Properties predicted by machine learning for possibly hypothetical materials

Within ML-r2SCAN with HSE06 band edges, a S dopant on an As site in Ta4Co5As5 [I-4] (remark: further charges may be stable) is found to have a transition level ε(+1/0) measured from the VBM of 1.81 eV.
Within ML-HSE06, a Gd dopant on a Zr site in β-zirconium nitride bromide (remark: further charges may be stable; 4f levels left out) is found to have a transition level ε(+1/0) measured from the VBM of 0.01 eV.
Within ML-HSE06, a Nb dopant on a Hf site in KCuHf2Se5 [Cmcm] (remark: further charges may be stable) is found to have a transition level ε(+1/0) measured from the VBM of 0.48 eV.
Within ML-r2SCAN+rVV10 with HSE06 band edges, a Ca interstitial in CaMgTe2 [P-3m1] (remark: further charges may be stable) is found to have a transition level ε(+1/0) measured from the VBM of 2.14 eV.
A Sn dopant on a Ga site in ordered Ga0.75In0.25N [P-43m] was studied in ML-DD-RSH-CAM (remark: further charges may be stable), where its transition level ε(+1/0) measured from the VBM equals 2.30 eV.
A S dopant on a P site in Au3SnP7 [P21/m] was studied in ML-HSE06 (remark: further charges may be stable), where its transition level ε(+1/0) measured from the VBM equals 0.45 eV.
Within ML-r2SCAN+rVV10 with HSE06 band edges, an Al monovacancy in InAl26P27 [F-43m] (remark: further charges may be stable) is found to have a transition level ε(+1/0) measured from the VBM of 0.86 eV.
S on C's site in C12H14O2S [P-1] was studied in ML-r2SCAN with HSE06 band edges (remark: further charges may be stable), where its transition level ε(+1/0) measured from the VBM equals 0.45 eV.
Within ML-r2SCAN+rVV10 with HSE06 band edges, a Pr dopant on a Se site in AgCuFe2Se4 [I-4] (remark: further charges may be stable; 4f levels left out) is found to have a transition level ε(+1/0) measured from the VBM of 0.85 eV.
Within ML-HSE06, a Li interstitial in KLiGdF5 [P21/c] (remark: further charges may be stable) is found to have a transition level ε(+1/0) measured from the VBM of 8.07 eV.
A Tm dopant on a Ni site in Bi2NiSiS6 [P21/c] was studied in ML-r2SCAN+rVV10 with HSE06 band edges (remark: further charges may be stable; 4f levels left out), where its transition level ε(+1/0) measured from the VBM equals 1.76 eV.
A N dopant on an O site in strontium gallate (SrGa2O4) [P21/c] was studied in ML-HSE06 (remark: further charges may be stable), where its transition level ε(+1/0) measured from the VBM equals 2.11 eV.
Within ML-HSE06, a C dopant on an O site in Li5TaO5 [C2/m] (remark: further charges may be stable) is found to have a transition level ε(+1/0) measured from the VBM of 2.64 eV.
A F dopant on a Se site in ordered CdSe0.2S0.8 [R3m] was studied in ML-HSE06 (remark: further charges may be stable), where its transition level ε(+1/0) measured from the VBM equals 1.67 eV.
A F dopant on an O site in nickel antimonate (NiSb2O6) [C2/m] was studied in ML-r2SCAN with HSE06 band edges (remark: further charges may be stable), where its transition level ε(+1/0) measured from the VBM equals 3.10 eV.
Cl on O's site in Ag10Si4O13 [P-1] was studied in ML-HSE06 (remark: further charges may be stable), where its transition level ε(+1/0) measured from the VBM equals 1.55 eV.
Antisite S on the Cd sublattice in cadmium sulfide (CdS) [F-43m] was studied in ML-r2SCAN with HSE06 band edges (remark: further charges may be stable), where its transition level ε(+1/0) measured from the VBM equals 0.81 eV.
F on O's site in SrY2O4 [Cmcm] was studied in ML-HSE06 (remark: further charges may be stable), where its transition level ε(+1/0) measured from the VBM equals 4.72 eV.
N vacancy in Ra2CaBN3 [P4/mmm] was studied in ML-HSE06 (remark: further charges may be stable), where its transition level ε(+1/0) measured from the VBM equals 1.54 eV.
Within ML-r2SCAN with HSE06 band edges, a Li dopant on a Zn site in SrZnBeO3 [Cc] (remark: further charges may be stable) is found to have a transition level ε(+1/0) measured from the VBM of 0.66 eV.
Within ML-DD-RSH-CAM, a Mg dopant on an Al site in ordered In1.5Al0.5O3 [R-3] (remark: further charges may be stable) is found to have a transition level ε(+1/0) measured from the VBM of 1.02 eV.
An Y dopant on a Ba site in barium calcium tungstate (Ba2CaWO6) [I4/m] was studied in ML-r2SCAN with HSE06 band edges (remark: further charges may be stable), where its transition level ε(+1/0) measured from the VBM equals 3.81 eV.
Within ML-r2SCAN with HSE06 band edges, an O monovacancy in ordered Ba0.5Sr0.5YInO4 [Pccm] (remark: further charges may be stable) is found to have a transition level ε(+1/0) measured from the VBM of 2.75 eV.
Within ML-r2SCAN with HSE06 band edges, a N dopant on an O site in BaZn2(PO4)2 [P21/c] (remark: further charges may be stable) is found to have a transition level ε(+1/0) measured from the VBM of 0.98 eV.